Estimates for ideal, clean interfaces

- Fm-3m TiC(100) on Cmce Ba2PdF6(100): ML-predicted r²SCAN+rVV10 (remark: this method failed a lab check: work of separation) interface separation energy 1.09 J m⁻²
- tetragonal CZTSe(100)/hexagonal copper scandium oxide (11-22): ML-predicted r²SCAN+rVV10 interface separation energy 1.35 J m⁻²
- Pnma PdSi(101) on Pm-3m MgPd(100): ML-predicted r²SCAN+rVV10 interface separation energy 3.03 J m⁻²
- Pm-3m TbZn(111) on Fm-3m ScS(100): ML-predicted r²SCAN+rVV10 interface separation energy 1.58 J m⁻²
- C15 ScNi2(111)/Heusler Co2MnSn(111): ML-predicted r²SCAN+rVV10 interface separation energy 4.31 J m⁻²
- hexagonal tantalum diboride (10-11)/orthorhombic Te2SO7(110): ML-predicted r²SCAN+rVV10 (remark: this method failed a lab check: work of separation) interface separation energy 1.29 J m⁻²
- orthorhombic molybdenum diphosphide (010)/cubic yttrium dihydride (111): ML-predicted r²SCAN+rVV10 interface separation energy 1.96 J m⁻²
- Ag(111) on WSi2(101) (molybdenum disilicide structure): ML-predicted r²SCAN+rVV10 (remark: this method has passed no lab check, and failed one on pairs that react) work of interfacial separation per unit area 2.25 J m⁻²
- orthorhombic Cu3Sn(100)/rhombohedral alumina(0001): ML-predicted r²SCAN+rVV10 (remark: this method failed a lab check: work of separation) interface separation energy 0.92 J m⁻²
- tetragonal Nb3B2(110)/rock-salt sodium iodide (110): ML-predicted r²SCAN+rVV10 (remark: this method failed a lab check: work of separation) interface separation energy 0.88 J m⁻²
- monoclinic strontium dialuminate (100)/tetragonal InPS4(100): ML-predicted r²SCAN+rVV10 interface separation energy 0.71 J m⁻²
- tetragonal CoPt(001)/tetragonal BaZrN2(001): ML-predicted r²SCAN+rVV10 (remark: this method failed a lab check: work of separation) interface separation energy 1.17 J m⁻²
- trigonal Sb2Te(0001)/orthorhombic titanium monosilicide (001): ML-predicted r²SCAN+rVV10 interface separation energy 1 J m⁻²
- Ibam V6Si5(110) on Pmc21 ScAlN2(010) [wurtzite (10-10)]: ML-predicted r²SCAN+rVV10 (remark: this method failed a lab check: work of separation) interface separation energy 2.36 J m⁻²
- cubic V3Sb(100)/layered lithium niobite (0001): ML-predicted r²SCAN+rVV10 (remark: this method failed a lab check: work of separation) interface separation energy 1.16 J m⁻²
- Heusler Co2FeGa(111)/trigonal silver subfluoride (10-10): ML-predicted r²SCAN+rVV10 interface separation energy 2.42 J m⁻²